crystal & space group & system & theory & remark & result \\
\hline
Zr$_4$TaRh & I422 & - & ML-DFT-r2SCAN & - & unscreened plasma energy of free electrons 3.08 eV \\
BaSrHBrCl$_2$ & P-1 & - & ML-DFT-r2SCAN & - & highest longitudinal phonon frequency at gamma 1002 cm-1 \\
Ra$_2$SrF$_6$ & P2$_1$/c & at a temperature of 300 K & ML-r2SCAN+U & - & heat capacity weighted anharmonic linewidth percent of frequency 5.30 \\
CeRu2Al10 & Cmcm & - & ML-DFT-r2SCAN & - & daylight through a 10 nm film 15.4 % \\
SnSeO$_4$(010) surface & P-1 & from the bulk band edges & ML-DFT-HSE06 & - & electron affinity 3.93 eV \\
Sr$_2$Cu$_4$As$_3$P & P-4m2 & - & ML-DFT-r2SCAN & - & reflectance (633 nm) 33.8 % \\
CsZr3Pd4IO15 & P312 & - & ML-DFT-r2SCAN & - & electron mass (along c) 14.0 m_e \\
LuPtPb & F-43m & - & ML-DFT-r2SCAN & - & reflectance (633 nm) 42.3 % \\
Cu$_2$CdSnS$_4$ & I-42m & - & ML-DFT-r2SCAN & - & vibrational free energy (50 K) 33.6 meV/atom \\
CaP$_2$O$_6$ & Cc & B$_{O}$, in the growth limit that most favours this defect & ML-r2SCAN with HSE06 band edges & further charges may be stable & formation energy with Fermi level at valence band top (charge -1) 8.47 eV \\
Pt$_4$Zn$_3$Al & I4/mmm & - & ML-DFT-r2SCAN & - & bulk over shear modulus 2.55 \\
Sr$_3$(AlO$_3$)(PO$_4$) & P6$_3$mc & - & ML-DFT-r2SCAN & - & largest harvesting figure 0.99 GPa \\
ZnP$_6$N$_{12}$H$_4$ & Cmce & - & ML-r2SCAN shifted to the HSE06 gap & - & refractive index at 589 nm (along c) 1.95 \\
Y3Ni4As2Rh3 & Pmn21 & - & ML-DFT-r2SCAN & - & highest plasma frequency 2.87 eV \\
La$_7$Ir$_2$Sn$_2$ & Imm2 & - & ML-DFT-r2SCAN & - & spin polarisation at Fermi level 4 % \\
Pmn21 Te2SO7(110) on I4mm Pb2ZrTiO6(110) [perovskite (100)] & - & - & ML-r2SCAN+rVV10 & - & interface dipole 0.60 eV \\
La$_2$RhAu$_3$Si$_4$ & P-4m2 & - & ML-DFT-r2SCAN & - & elastic constant (C33) 181 GPa \\
LiLaGe2 & Pnma & - & ML-DFT-r2SCAN & - & transverse sound speed 2.79 km/s \\
Cs$_2$Ag$_2$TiTe$_4$ & C222 & - & ML-DFT-r2SCAN & - & r2SCAN gap without the coupling 1.16 eV \\
Pb$_3$MgSe$_4$ & Cmmm & - & ML-r2SCAN with spin–orbit coupling & - & conduction spin splitting 0.0 meV \\
HIn$_5$Se$_4$S$_4$ & P-42m & - & ML-r2SCAN+rVV10 and r2SCAN & - & largest longitudinal e 0.30 C/m² \\
La2CdGe & Imm2 & - & ML-DFT-r2SCAN & - & resistivity times mean free path 25.1 ×10⁻¹⁶ Ω m² \\
MoV$_4$ & I4/m & - & ML-DFT-r2SCAN & - & transverse sound speed 2.70 km/s \\
Ca$_2$Zn$_{20}$Fe$_3$Se$_{25}$ & R-3 & - & ML-r2SCAN shifted to the HSE06 gap & - & birefringence at long wavelengths 0.0263 \\
PdTe2O5 & Pbcn & at 300 K & ML-r2SCAN+U & - & frequency below which heat is carried (50%) 41.5 cm-1 \\
SrC$_2$N$_4$H$_2$ & C2/c & - & ML-DFT-r2SCAN & - & strongest infrared line's intensity 2862 km/mol \\
NbVCrRu & P4mm & - & ML-DFT-r2SCAN & - & elastic constant (C44) 69.6 GPa \\
Ca$_2$In$_8$AgGe$_2$Mo & P1 & - & ML-DFT-r2SCAN & - & permittivity at 633 nm (ε2) 29.8 \\
Cs3NaFeAsO8 & P3m1 & - & ML-r2SCAN+U & - & largest atomic moment 3.47 μB \\
SiSeO$_3$ & Pnma & - & ML-DFT-r2SCAN & - & strongest infrared line 768 cm-1 \\
YMnPtIn & F-43m & - & ML-DFT-r2SCAN & - & reflectance (633 nm) 56.1 % \\
TiZr$_5$Au$_2$ & Pbam & - & ML-DFT-r2SCAN & - & absorption of a small sphere in water (700 to 1350 nm) 3.94 μm²/μm³ \\